ML estimates for known or invented materials (not calculations)

| formula | space group | method | remark | highest phonon wavenumber at q = 0 (without LO–TO splitting) [cm-1] |
|---|---|---|---|---|
| Y2CdFe4O10 | P21/c | ML-r²SCAN | without LO-TO splitting | 698 |
| SeS3 | R-3c, no. 167 | ML-HSE06 | without LO-TO splitting | 439 |
| NaGe2N3 | Cmc2_1, no. 36 | ML-r²SCAN | without LO-TO splitting | 908 |
| TiSi26C27 | F-43m, no. 216 | ML-r²SCAN | without LO-TO splitting | 933 |
| BeCdSnPbN4 | P4/mmm, no. 123 | ML-r²SCAN | without LO-TO splitting | 755 |
| Sr5W2N7 | P-1, no. 2 | ML-r²SCAN | without LO-TO splitting | 923 |
| ZrRh3Ge | Pm-3m, no. 221 | ML-r²SCAN | without LO-TO splitting | 230 |
| CaMnO2 | Pmmn, no. 59 | ML-r2SCAN+U | without LO-TO splitting | 492 |